Machine-learning estimates, not calculations

ML-HSE06 predicts that In replacing a Ga atom next to substitutional Re on the Ga sublattice in wurtzite GaN (remark: shallow levels aren't counted) has a transition level above valence band (+2/+1) of 1.61 eV.
estimated HSE06 predicts that interstitial Cr next to interstitial Si in silicon (remark: shallow levels aren't counted) has a +1/0 thermodynamic level (from VBM) of 0.42 eV.
estimated HSE06 predicts that a vacancy of Si next to interstitial Na in α-quartz SiO2 (remark: shallow levels aren't counted) has a thermodynamic -1/-2 level above the valence band of 4.41 eV.
ML-predicted HSE06 predicts that a complex of iron replacing a zinc atom and a F_i interstitial in InGaZnO4 [P2/m] (an ordered alloy) (remark: shallow levels aren't counted) has a position of the +1/0 level above the VBM of 0.68 eV.
ML-estimated HSE06 gives Be in place of one Ga atom paired with La replacing a Ga atom in β-Ga2O3 (remark: shallow levels aren't counted) a 0/-1 ionization level above the VBM of 1.41 eV.
estimated HSE06 gives a complex of a copper interstitial and an oxygen atom at an interstitial site in monoclinic HfO2 (remark: shallow levels aren't counted) a thermodynamic -1/-3 level above the valence band of 5.25 eV.
ML-estimated HSE06 predicts that Hf at a site normally held by Al in the first coordination shell of Na at an interstitial site in sapphire (Al2O3) (remark: shallow levels aren't counted) has a transition level above valence band (+2/+1) of 6.11 eV.
estimated HSE06 gives the 1NN complex of Lu at a site normally held by Zr with Ta at a site normally held by Hf in HfZrO4 [Pc] (an ordered alloy) (remark: shallow levels aren't counted) a +1/0 thermodynamic level (from VBM) of 0.46 eV.
estimated HSE06 gives Li at an interstitial site with Co at an interstitial site as its nearest neighbour in diamond (C) (remark: shallow levels aren't counted) a +2/+1 ionization level above the VBM of 2.26 eV.
ML-HSE06 predicts that the S_O-V_O complex in rutile GeO2 (remark: shallow levels aren't counted) has a thermodynamic +4/+2 level above the valence band of 0.33 eV.
surrogate HSE06 gives a complex of a Be_Hf substitution and Sc at a Si site in hafnon, HfSiO4 (remark: shallow levels aren't counted) a ε(+1/0) referenced to the valence band edge of 0.46 eV.
ML-estimated HSE06 gives a nearest-neighbor pair of a Sr_Ti substitution and substitutional Mn on the Sr sublattice in tetragonal SrTiO3 (remark: shallow levels aren't counted) a E(+1/-1) − E_VBM of 1.08 eV.
surrogate HSE06 predicts that substitutional Lu on the Zr site directly beside a vacant O site in baddeleyite (ZrO2) (remark: shallow levels aren't counted) has a ε(0/-1) referenced to the valence band edge of 4.45 eV.
estimated HSE06 predicts that a F atom at an interstitial site beside Li replacing an In atom in bixbyite In2O3 (remark: shallow levels aren't counted) has a ε(0/-1) referenced to the valence band edge of 1.13 eV.
ML-estimated HSE06 gives Zr on the La sublattice directly beside interstitial K in hexagonal La2O3 [P-3m1] (remark: shallow levels aren't counted) a position of the +2/0 level above the VBM of 4.67 eV.
ML-predicted HSE06 predicts that a complex of Re on the Al site and a Be atom at an interstitial site in zinc-blende AlAs (remark: shallow levels aren't counted) has a thermodynamic charge transition level (0/-1) from the valence band of 1.94 eV.
estimated HSE06 predicts that the nearest-neighbour pair of one Ag atom in place of a host Si atom and the C_Si substitutional defect in beta-Si3N4 [P63/m] (remark: shallow levels aren't counted) has a +1/0 ionization level above the VBM of 0.46 eV.
estimated HSE06 predicts that a complex of substitutional Te on the O sublattice and a Mn atom at an interstitial site in bixbyite Y2O3 (remark: shallow levels aren't counted) has a ε(0/-1) referenced to the valence band edge of 4.99 eV.
surrogate HSE06 predicts that a complex of Ga replacing an Al atom and a Mo atom occupying an Al site in wurtzite AlN (remark: shallow levels aren't counted) has a transition level above valence band (-1/-2) of 5.56 eV.
estimated HSE06 gives the C_O-Ga_Ti complex in rutile TiO2 [P42/mnm] (remark: shallow levels aren't counted) a +5/+3 charge-state transition energy above the VBM of 2.09 eV.
ML-HSE06 predicts that a complex of F substituting for C and O in place of one C atom in 4H-SiC (remark: shallow levels aren't counted) has a E(+2/+1) − E_VBM of 1.56 eV.
estimated HSE06 predicts that the Cl_F substitutional defect directly beside the O_F substitutional defect in CaF2 [Fm-3m] (remark: shallow levels aren't counted) has a ε(+1/0) referenced to the valence band edge of 2.97 eV.
estimated HSE06 predicts that a complex of the F_i defect and one Ta atom in place of a host Ce atom at nearest-neighbour separation in ceria (CeO2) [Fm-3m] (remark: shallow levels aren't counted) has an energy of the 0/-1 transition above the valence band top of 3.3 eV.
surrogate HSE06 gives substitutional Ta on the Be site in the first coordination shell of the B-on-Be substitution in wurtzite BeO [P63mc] (remark: shallow levels aren't counted) a transition level for +2/0 relative to the VBM of 6.11 eV.